Machine-learning estimates, not calculations

[ML-estimated r2SCAN] MgO in Fm-3m, diffusing Cu interstitials in charge state +2, rock-salt: migration barrier = 0.78 eV
[estimated HSE06] beta-Ga2O3 in C2/m, first-neighbour pair formed by the Ga interstitial and interstitial Co: binding energy associated with Co_i(+1) + Ga_i(+1) + 2 e⁻ → Co_i–Ga_i(0) = 0.18 eV
[ML-HSE06] zinc-blende InP, Y on In's site next to interstitial O: equilibrium binding energy at the conduction band's bottom = 0.32 eV
[ML-HSE06] ZrO2, Ge(i) in the 0 charge state, tetragonal: energy barrier for diffusion (excluding formation) = 1.21 eV
[estimated HSE06] bixbyite In2O3, S_O-Sn_In complex (remark: shallow levels aren't counted): ε(+3/+1) referenced to the valence band edge = 1.12 eV
[ML-estimated HSE06] fluorite CaF2, C on F's site next to Sr on Ca's site: binding energy (positive if they attract) (C_F(0) + Sr_Ca(0) → C_F–Sr_Ca(0)) = 0.38 eV
[ML-predicted HSE06] 4H-SiC in P63mc, nearest-neighbour configuration of the Sc_Si substitutional defect and the Cl_i defect: pair binding energy for a Fermi level at the valence band's top = 0.97 eV
[surrogate HSE06] cubic Sc2O3, Mg substituting for Sc paired with Sn at a Sc site: binding energy (positive if they attract) (Fermi level at the conduction band's bottom) = -0.09 eV